Surrogate-model predictions for materials that may not exist

1. orthorhombic MgTe₂Zn (Pmn2₁): ML-r2SCAN+rVV10 shifted to the HSE06 gap static index of refraction (electronic only) 2.48